In place of calculations or measurements, all entries below give a machine-learned model's estimate of what the named method would yield. Some random noise has been added.

Method: ML-estimated hybrid DFT (HSE06); property: complex binding energy (neutral defects, energy cost of separating the pair); structure: Pd on Ge's site next to S on Ge's site in zinc-blende SiGe (F-43m, an ordered alloy); value: 1.6 eV.
The ML-estimated hybrid DFT (HSE06) pairing energy for neutral defects (> 0 is attractive) for Ru_i–B_Si in sinoite (Si2N2O) is about 5.2 eV.
Method: ML-estimated DFT (r2SCAN); property: relaxed separation work; structure: Nb(110) on Zr-terminated CaZrO3(010) with 0.44 ML of phosphorus where the two meet (remark: not checked against measurements); value: 0.41 J/m².
Checked the ML-estimated DFT (r2SCAN) separation energy per unit area (after relaxation, impurity kept on the side that minimizes the energy) for Re(0001)/MoO2(-101) with zirconium at 13.6 atoms per nm² between film and substrate (remark: not checked against measurements) and got 4.17 J/m².
Here the relaxed interfacial work of separation for the V(110)/LiTaO3(10-10) junction incorporating hydrogen impurities at 8.5e14 cm⁻² (remark: not checked against measurements) is given by ML-estimated DFT (r2SCAN) as about 1.41 J/m².
For the complex formed when an interstitial vanadium atom joins a complex of one vacancy and one Bi on adjoining lattice sites in diamond-cubic Ge (Fd-3m) (remark: all defects neutral), the ML-estimated hybrid DFT (HSE06) stepwise interstitial binding energy is about 2.58 eV.
For the Ru–La complex (RuMo–LaMo) in 2H-MoS<sub>2</sub> (P6<sub>3</sub>/mmc, no. 194), the ML-estimated hybrid DFT (HSE06) E<sub>b</sub> for neutral defects (positive means attraction) is 0.51 eV.
